# A fitted model's guesses for materials that may not exist

compound	space group	functional	estimated band gap [eV]
tetragonal Cu5AgP	P4/mmm	ML-r2SCAN meta-GGA	0.00
orthorhombic CsRbAgTeBr	Cmc21	ML-r²SCAN+rVV10	1.15